Estimated by a model fitted to DFT

| Compound | Method | Remark | Work of separation [J m⁻²] |
|---|---|---|---|
| NaI(100) covered by IrSi(101) | ML-estimated r2SCAN+rVV10 | this method failed a lab check: work of separation | 0.4 |
| Ga₄GeO₈(001) covered by BaMoO₃(110) | ML-estimated r2SCAN+rVV10 | this method failed a lab check: work of separation | 1.5 |
| V(110)/VC(001) | ML-estimated r2SCAN+rVV10 | this method has passed no lab check, and failed one on pairs that react | 4.8 |
| BaMg₂As₂(101̄1) covered by Sr₃P₂O₈(011̄2) | ML-estimated r2SCAN+rVV10 | - | 0.8 |
| CuBr(110) covered by RbTmO₂(101̄1) | ML-estimated r2SCAN+rVV10 | - | 0.7 |
| P63/mmc Re(10-10) on I4/mmm TiGa3(112) | ML-estimated r2SCAN+rVV10 | - | 3.9 |
| Mg₂Sn(111) covered by Ir(111) | ML-estimated r2SCAN+rVV10 | this method failed a lab check: work of separation | 2.7 |
| Ir(001)/O-terminated PtCoO₂(011̄1) | ML-estimated r2SCAN+rVV10 | this method has passed no lab check, and failed one on pairs that react | 2.9 |